Nb1 Sn4 W1 (space group I4/mcm, tetragonal) by ML-DFT-r2SCAN => elastic tensor component C12 76 GPa
Ag2 Hg1 S3 Se1 Si1 (space group Pc, monoclinic) by ML-DFT-r2SCAN => m_e* along c 0.209 m0
Y3Al3PbZn2 (space group P-3) by ML-DFT-r2SCAN => DOS at E_F 0.374 per eV per atom
Mg2 Mn4 Ni1 (space group I4/mmm, tetragonal) by ML-DFT-r2SCAN => minimum unscreened plasma energy over polarizations 2.25 eV
Ba1 Mn1 O8 Se2 (space group R3̄, rhombohedral) by ML-r²SCAN+U => m_e* along c 0.55 m0
Ba24CaMg3Sn11 (space group C2/m) by ML-DFT-r2SCAN => bulk modulus of elasticity 18 GPa
Ca4Ir3 (space group C2/c) by ML-DFT-r2SCAN => minimum plasma frequency 1.59 eV
amorphous Si₀.₅Y₀.₄₂Al₀.₀₈Ox by ML-r²SCAN+rVV10 (remark: a learned potential made the glass) => mean bond length 2.012 angstrom